# Approximate values from a learned model for possibly hypothetical materials (not first-principles results)

[ML-r²SCAN+rVV10 and HSE06] orthorhombic C2Co3Rb6S34 (Ibam): electronic permittivity = 4.3
[ML-r2SCAN] LaZn4/Si(110) metal-semiconductor junction, with segregated O: interface energy = -0.7 J/m²
[ML-r2SCAN] MnSi on amorphous ZrO2 with 7 O/nm² between them (remark: a learned potential made the glass; this method failed a lab check): effective work function = 4.4 eV
[ML-r2SCAN] ZrO2 with a crystalline Ti3AlN4 overlayer, with 7 O/nm² at the interface (remark: a learned potential made the glass; this method failed a lab check): effective work function = 5.0 eV
[ML-r²SCAN+rVV10] monoclinic Ba2CuP2 (P21/c) (remark: without LO-TO splitting): top optical phonon = 340 cm⁻¹
[ML-r2SCAN] orthorhombic AuB2Mg2 (Cmmm): energy of formation = -0.3 eV per atom
[ML-r2SCAN] Hf8C7 (Fm-3m), (100) surface: work function = 3.7 eV
[ML-HSE06 + SOC] ZnO/In0.25Al0.75N heterostructure, coherently strained to (0001)-oriented AlN (remark: this method failed a lab check): hole barrier from the first layer into the second = 0.3 eV
[ML-r2SCAN] ZrO2 with a Nb3Au overlayer (remark: a learned potential made the glass; this method failed a lab check): effective work function = 4.0 eV
[ML-HSE06] monoclinic CuFeMo2O8 (C2/c): electronic permittivity = 6.6
[ML-HSE06 + SOC] In0.125Al0.125Ga0.75P/Al0.6875Ga0.3125As0.875P0.125 heterostructure, coherently strained to (001)-oriented AlAs0.4375P0.5625 (remark: this method failed a lab check): electron barrier from the first layer into the second = -0.1 eV
[ML-r2SCAN] cubic ordered Na1.5Li1.5UN3 (Pm-3m): mean electron mass = 4 electron masses
[ML-r2SCAN] CaTa2 (Fd-3m): resistivity at 300 K = 63 μΩ cm
[ML-r²SCAN+rVV10 with HSE06 band edges] P-62m TaN(11-20)/F-43m GaN(100) (remark: this method failed a lab check): electron barrier = 1.2 eV
[ML-r2SCAN] tetragonal O4SnTl4 (P-421c): energy of formation = -1.0 eV per atom
[ML-r²SCAN, from the Fermi surface] orthorhombic Cu3Fe9Ir3Rh (Immm): mean plasma frequency = 4.2 eV
[ML-r²SCAN with HSE06's shift] amorphous antimony-selenium-sulfur (52 at.% Sb, 24 at.% Se and 24 at.% S) (remark: a learned potential made the glass; this method failed a lab check): estimated Tauc gap = 0.9 eV
[an ML model of a dielectric-dependent hybrid + SOC] β-In0.25Ga1.75O3/β-Al1.25In0.5Ga0.25O3 heterostructure, coherently strained to (−201)-oriented β-Al0.25Ga1.75O3 (remark: this method failed a lab check): electron barrier from the first layer into the second = 0.7 eV
[ML-r2SCAN] cubic AlSe2Tl (Fd-3m): bulk modulus = 37 GPa
[ML-r2SCAN] monoclinic Be2O10P3Rb (C2/c) (remark: without LO-TO splitting): top optical phonon = 1289 cm⁻¹
[ML-r2SCAN] rhombohedral Cs2MgO6Se2 (R-3m): mean electron mass = 2.5 electron masses
[ML-r²SCAN+rVV10] tetragonal ordered Ga0.5Al0.5Sb (I-42d), temperature: 300: mean lattice thermal conductivity with one isotope of each element at 300 K by the Boltzmann equation in r2SCAN = 43 W/(m K)
[ML-r²SCAN+rVV10] R3m InSe(0001) on top of P-3m1 HfTe2(0001) (remark: this method failed a lab check): work of separation = 0.2 J/m²
[ML-r2SCAN] a-Zr-Sr-Pb-O (cation ratio Zr:Sr:Pb = 65:21:14) (remark: a learned potential made the glass): static dielectric constant = 21